{"formula": "NiSb on a 4H-SiC(0001) substrate", "xc": "ML-r²SCAN with HSE06 band edges", "remark": "this method failed a lab check", "electron barrier [eV]": 1.23}
{"formula": "TaCo3 on a 6H-SiC(0001) substrate", "xc": "ML-r²SCAN with HSE06 band edges", "remark": "this method failed a lab check", "electron barrier [eV]": 1.25}
{"formula": "HfSn on diamond(110)", "xc": "ML-r²SCAN with HSE06 band edges", "remark": "this method failed a lab check", "electron barrier [eV]": 4.29}
{"formula": "MoNi3 on a N-terminated diamond(001) substrate", "xc": "ML-r²SCAN with HSE06 band edges", "remark": "this method failed a lab check", "electron barrier [eV]": 3.29}
{"formula": "La3In on a GaN(0001) substrate", "xc": "ML-r²SCAN with HSE06 band edges", "remark": "this method failed a lab check", "electron barrier [eV]": 0.63}
{"formula": "ScP on a 3C-SiC(001) substrate", "xc": "ML-r²SCAN with HSE06 band edges", "remark": "this method failed a lab check", "electron barrier [eV]": 0.34}
{"formula": "VRh3 on H-terminated diamond(111)", "xc": "ML-r²SCAN with HSE06 band edges", "remark": "this method failed a lab check", "electron barrier [eV]": 4.45}
{"formula": "PtAl2 on an InGaAs2(001) substrate", "xc": "ML-r²SCAN with HSE06 band edges", "remark": "this method failed a lab check", "electron barrier [eV]": -0.02}
{"formula": "Y5Si3 on a β-Ga2O3(100) substrate", "xc": "ML-r²SCAN with HSE06 band edges", "remark": "this method failed a lab check", "electron barrier [eV]": 0.06}
{"formula": "NbIr on a SiGe(001) substrate", "xc": "ML-r²SCAN with HSE06 band edges", "remark": "this method failed a lab check", "electron barrier [eV]": 0.64}
{"formula": "Yb on a β-Ga2O3(-201) substrate", "xc": "ML-r²SCAN with HSE06 band edges", "remark": "this method failed a lab check", "electron barrier [eV]": -0.28}
{"formula": "Ti3Pt5 on a GaN(0001) substrate", "xc": "ML-r²SCAN with HSE06 band edges", "remark": "this method failed a lab check", "electron barrier [eV]": 0.70}
{"formula": "Ta3B4 on a ZnO(0001) substrate", "xc": "ML-r²SCAN with HSE06 band edges", "remark": "this method failed a lab check", "electron barrier [eV]": -0.56}
{"formula": "NiGe on a 3C-SiC(001) substrate", "xc": "ML-r²SCAN with HSE06 band edges", "remark": "this method failed a lab check", "electron barrier [eV]": 0.64}
{"formula": "RhTe on a 4H-SiC(0001) substrate", "xc": "ML-r²SCAN with HSE06 band edges", "remark": "this method failed a lab check", "electron barrier [eV]": 1.05}
{"formula": "BeCu on a Si(110) substrate, with Ga segregated at the interface", "xc": "ML-r²SCAN with HSE06 band edges", "remark": "this method failed a lab check", "electron barrier [eV]": 0.53}
{"formula": "TaSi2 on a N-terminated diamond(110) substrate", "xc": "ML-r²SCAN with HSE06 band edges", "remark": "this method failed a lab check", "electron barrier [eV]": 2.50}
{"formula": "MgPd on Ga2AsSb(001)", "xc": "ML-r²SCAN with HSE06 band edges", "remark": "this method failed a lab check", "electron barrier [eV]": 0.06}
{"formula": "VRh on AlP(001)", "xc": "ML-r²SCAN with HSE06 band edges", "remark": "this method failed a lab check", "electron barrier [eV]": 0.71}
{"formula": "Fe3Si on an AlGaAs2(001) substrate", "xc": "ML-r²SCAN with HSE06 band edges", "remark": "this method failed a lab check", "electron barrier [eV]": 0.87}
{"formula": "NbPt2 on a GaN(000-1) substrate", "xc": "ML-r²SCAN with HSE06 band edges", "remark": "this method failed a lab check", "electron barrier [eV]": 1.21}
{"formula": "CuSe2 on a Ge(001) substrate", "xc": "ML-r²SCAN with HSE06 band edges", "remark": "this method failed a lab check", "electron barrier [eV]": 0.40}
{"formula": "Ca5Ge3 on a GaSb(001) substrate", "xc": "ML-r²SCAN with HSE06 band edges", "remark": "this method failed a lab check", "electron barrier [eV]": 0.21}
{"formula": "Pt7Cu on an α-Ga2O3(11-20) substrate", "xc": "ML-r²SCAN with HSE06 band edges", "remark": "this method failed a lab check", "electron barrier [eV]": 1.36}
{"formula": "YPd3 on a SiGe(110) substrate", "xc": "ML-r²SCAN with HSE06 band edges", "remark": "this method failed a lab check", "electron barrier [eV]": 0.73}
{"formula": "ZrPt3 on a 4H-SiC(0001) substrate", "xc": "ML-r²SCAN with HSE06 band edges", "remark": "this method failed a lab check", "electron barrier [eV]": 1.80}
{"formula": "ScGa2 on Ga2AsSb(110)", "xc": "ML-r²SCAN with HSE06 band edges", "remark": "this method failed a lab check", "electron barrier [eV]": 0.01}
{"formula": "Hf2Ni on an InAlP2(001) substrate", "xc": "ML-r²SCAN with HSE06 band edges", "remark": "this method failed a lab check", "electron barrier [eV]": 1.00}
{"formula": "VRh3 on a GaN(000-1) substrate", "xc": "ML-r²SCAN with HSE06 band edges", "remark": "this method failed a lab check", "electron barrier [eV]": 1.05}
{"formula": "Pt2Ge on a CdTe(001) substrate", "xc": "ML-r²SCAN with HSE06 band edges", "remark": "this method failed a lab check", "electron barrier [eV]": 0.45}
{"formula": "TiNi2Ga on a β-Ga2O3(001) substrate", "xc": "ML-r²SCAN with HSE06 band edges", "remark": "this method failed a lab check", "electron barrier [eV]": 0.12}
{"formula": "Ti2In5 on GaAs(110)", "xc": "ML-r²SCAN with HSE06 band edges", "remark": "this method failed a lab check", "electron barrier [eV]": 0.61}